formula & symmetry & case & functional & remark & result \\
\hline
In$_{3}$SiSe$_{2}$ & Immm & (105) surface & ML-r2SCAN & - & vacuum work function 4.18 eV \\
La3YW6O24 & P21/c & - & ML-r2SCAN & - & optical dielectric constant 3.87 \\
La6Al2O13 & I41/amd & - & ML-HSE06 & - & optical dielectric constant 4.24 \\
HfGeSe4 & P21/c & - & ML-rev-vdW-DF2 & - & estimated band-gap energy 0.46 eV \\
Fe$_{2}$Cl$_{3}$F$_{3}$ & P$\bar{1}$ & - & ML-r2SCAN+rVV10 & - & estimated band-gap energy 1.29 eV \\
AgBa$_{2}$As & Fm$\bar{3}$m & - & ML-r2SCAN & without LO-TO splitting & maximum zone-center phonon frequency (no LO-TO splitting) 110 cm^-1 \\
Mn & Fm-3m & dilute Mg solute & ML-r2SCAN & - & dissolution energy from the elemental solute 0.35 eV \\
CuPt$_{12}$Ti$_{3}$ & P4/mmm & - & ML-r2SCAN & - & E$_{f}$ -0.75 eV per atom \\